Within ML-r2SCAN on a learned potential's paths, W migration by the interstitial mechanism in RhW in P213 (path: the easiest) is found to have a migration barrier of 0.6 eV.
an ilmenite-type CaSnO3(10-14)/β-TeO3(0001) junction, lattice match 3 was studied in ML-r2SCAN+rVV10 (remark: this method failed a lab check), where its work of separation equals 2.2 J/m².
an amorphous SiO2/HfO2 gate stack with 10.9×10¹⁴ cations/cm² in its TbO_x dipole layer was studied in ML-r2SCAN (remark: a learned potential made the glass; this method failed a lab check; the HfO2 is largely crystalline), where its threshold shift equals -0.41 V.
Within ML-r2SCAN, Rb6Sn2W4O17 in Pnma, #62 is found to have a hole mass of 11 m_e.
Within ML-r2SCAN, a neutral vacant scandium site (VSc) in scandium tellurate in P321, #150 (in the scandium-rich limit) is found to have a formation energy of 14.8 eV.
The (20-25) face of Mg4HfTa3N8 in R-3m, #166 was studied in ML-r2SCAN, where its surface energy equals 1.5 J/m2.
Within ML-r2SCAN, a neutral vacant nitrogen site (VN) in EuNiN in P42/mmc, #131 (in the nitrogen-rich limit) is found to have a formation energy of 3.0 eV.
Hf4GaC2Se in P-6m2, #187 was studied in ML-r2SCAN, where its bulk modulus equals 159 GPa.
Within ML-r2SCAN, the (001) surface of LaNb8Al4 in I4/mmm is found to have a surface energy of 1.7 J/m2.
RbBiCu2F8 in I422, #97 was studied in ML-HSE06, where its estimated band gap equals 5.0 eV.
amorphous Si–As–Te–S (22 at.% Si, 45 at.% As, 15 at.% Te and 18 at.% S) was studied in ML-r2SCAN with HSE06's shift (remark: a learned potential made the glass; this method failed a lab check), where its estimated Tauc gap equals 1.2 eV.
YPt2Ge2 in P4/nmm, #129 was studied in ML-r2SCAN, where its plasma frequency equals 4.8 eV.